Estimates, from a fitted model

Columns: ML-estimated lattice constant a [Å]; ML-estimated atomic volume [Å^3]; ML-estimated Debye temperature [K]; ML-estimated thermal conductivity κ [W/mK]
Cu₀.₇Li₀.₃Br (#216) = 5.95 24 165 0.75
Ca₃SmAlO₆ (#167) = 9.1 12.9 525 1.96
P42/nmc PMn9V4Si6 = 6.28 12.2 589 4.72
P63/mmc ScTi3 = 4.40 19.0 395 14.9